Machine-learning estimates, not calculations

Q: What does surrogate HSE06 give for the interstitial Sb atom carrying total charge -1 in β-Si3N4?
A: The long-range migration barrier is 0.31 eV.